Machine-learning estimates, not calculations

[ML-HSE06] rhombohedral LaAlO3, nearest-neighbor pair of a Cr interstitial and O at a La site (remark: shallow levels aren't counted): (+4/+3) level measured from the valence band maximum = 1.18 eV